Estimated by a model fitted to DFT

crystal, symmetry, system, functional, remark, result
monoclinic hafnium oxide, -, pair made of tungsten at the hafnium position and tellurium at the oxygen position, ML-HSE06, -, binding energy E_b for Te_{O}^{×} + W_{Hf}^{×} ⇌ (Te_{O}-W_{Hf})^{×} (positive if bound) 0.87 eV
4H-SiC, P63mc, Ga on C's site next to interstitial O, estimated HSE06, shallow levels aren't counted, transition level ε(-/3-) measured down from the CBM 0.19 eV